a ZnTe/InAlAs (In content 68.75%) heterostructure, pseudomorphic on InAs(001) was studied in ML-HSE06 + spin-orbit coupling (remark: this method failed a lab check), where its ΔEv (ZnTe relative to In0.6875Al0.3125As) equals -0.01 eV.

Within an ML model of a dielectric-dependent hybrid + spin-orbit coupling, a β-(Al0.625Ga0.375)2O3/β-Al0.75In0.25GaO3 heterostructure, pseudomorphic on β-Al0.5Ga1.5O3(010) (remark: this method failed a lab check) is found to have a ΔEc (β-Al0.75In0.25GaO3 relative to β-Al1.25Ga0.75O3) of -0.84 eV.

amorphous MgO-HfO₂-La₂O₃ (39.4 mol% HfO₂ and 6.4 mol% La₂O₃, balance MgO) was studied in ML-r2SCAN+rVV10 (remark: a learned potential made the glass), where its formation energy E_f equals -3.38 eV/atom.

The (0001) surface of hexagonal RbTaO3 (P6_3/mmc) was studied in ML-RPBE, where its H adsorption energy (RPBE) equals 1.05 eV.

Within ML-r2SCAN+rVV10, the ScSe(100) [Fm-3m]/CdS(110) [F-43m] interface (remark: this method failed a lab check) is found to have an interfacial work of separation of 0.84 J m-2.

LaSc12Al5InAg5 (Immm) was studied in ML-r2SCAN, where its predicted band-gap energy equals 0.00 eV.

Mg_Al in tetragonal In2AlSb3 (I-4m2) was studied in ML-r2SCAN+rVV10 with HSE06 band edges (remark: further charges may be stable), where its transition level ε(0/-) measured from the VBM equals 0.02 eV.

In0.1875Ga0.8125As/In0.125Al0.25Ga0.625As0.3125P0.6875 on GaAs(001) was studied in ML-HSE06 + spin-orbit coupling (remark: this method failed a lab check), where its ΔEc (In0.125Al0.25Ga0.625As0.3125P0.6875 relative to In0.1875Ga0.8125As) equals 0.42 eV.

Within ML-r2SCAN+rVV10, Ge-Se-Si glass (37 at.% Se and 14 at.% Si, balance Ge) (remark: a learned potential made the glass) is found to have a formation energy E_f of -0.06 eV/atom.

Within ML-r2SCAN, orthorhombic C7H8N2O3 (Pnma) (at 300 K) is found to have a monoisotopic lattice thermal conductivity of 1.70 W/(m K).

Within ML-r2SCAN, the (100) surface of orthorhombic LaMg7Al36Co14 (Pna2_1) is found to have a surface energy of 1.50 J m-2.

Within ML-r2SCAN+rVV10 with HSE06 band edges, MgCl2(0001) [P-3m1] grown on CuInS2(101) [I-42d] is found to have a ΔEv (MgCl2 relative to CuInS2) of -3.12 eV.

Within ML-r2SCAN+rVV10 with HSE06 band edges, I41md NbAs(103) on P-3m1 Ba3MgNb2O9(11-20) (remark: this method failed a lab check) is found to have an n-type Schottky barrier height of 0.46 eV.

In0.4375Ga0.5625P0.5625Sb0.4375/In0.5Al0.5As on GaAs(001) was studied in ML-HSE06 + spin-orbit coupling (remark: this method failed a lab check), where its ΔEv (In0.4375Ga0.5625P0.5625Sb0.4375 relative to In0.5Al0.5As) equals 0.63 eV.

a NaSbO3/La0.5Y0.5ScO3 heterostructure, pseudomorphic on SrTiO3(001) was studied in an ML model of a dielectric-dependent hybrid + spin-orbit coupling (remark: this method failed a lab check), where its ΔEv (NaSbO3 relative to La0.5Y0.5ScO3) equals -0.91 eV.

an In0.125Ga0.875As0.4375P0.5625/AlAsP (P content 87.5%) heterostructure, pseudomorphic on Ge(110) was studied in ML-HSE06 + spin-orbit coupling (remark: this method failed a lab check), where its ΔEc (AlAs0.125P0.875 relative to In0.125Ga0.875As0.4375P0.5625) equals -0.27 eV.

orthorhombic AsPSe3 (Ima2) was studied in ML-r2SCAN+rVV10, where its electron effective mass m* equals 0.84 m0.

Within ML-r2SCAN, orthorhombic ScMnSi2P2W3 (Amm2) is found to have a predicted band-gap energy of 0.00 eV.

trigonal BaMnPtO6 (P312) was studied in ML-r2SCAN, where its K0 equals 104 GPa.

Within ML-HSE06 + spin-orbit coupling, an AlAsP (P content 62.5%)/CdMgS (Cd content 25%) heterostructure, pseudomorphic on GaAs(110) (remark: this method failed a lab check) is found to have a ΔEv (AlAs0.375P0.625 relative to Cd0.25Mg0.75S) of 1.72 eV.

tetragonal Mn2OCl2 (I4_1/amd) was studied in ML-HSE06, where its predicted band-gap energy equals 4.14 eV.

Within ML-r2SCAN+rVV10, the (110) surface of monoclinic Hg3TeS2 (Cc) (from the bulk band edges) is found to have an ionization potential (IP) of 5.34 eV.

Within ML-r2SCAN, a-SiO2/a-HfO2 (oxide layer: 75% Tl + 25% Ta) (remark: a learned potential made the glass; this method failed a lab check; the HfO2 is largely crystalline) is found to have a Vt shift of -0.969 V.

AuTi on amorphous HfSiO4 with 4.5 O/nm² between them was studied in ML-r2SCAN (remark: a learned potential made the glass; this method failed a lab check), where its EWF equals 4.42 eV.